| crystal | symmetry | method | Debye temperature TD [K] |
|---|---|---|---|
| Cr2Ni2Zn3 | C2/m | ML-r²SCAN | 401 |
| Bi4Gd3LaO4S8 | C2/c | ML-r²SCAN | 250 |